# Values estimated by a neural network for known or invented materials

1. AgScO(SeO3) [Pbca]: ML-r2SCAN+U+rVV10 estimated E_gap 3.1 eV
2. Sr2Cu3Al5 [P-4m2]: ML-r²SCAN estimated E_gap 0.0 eV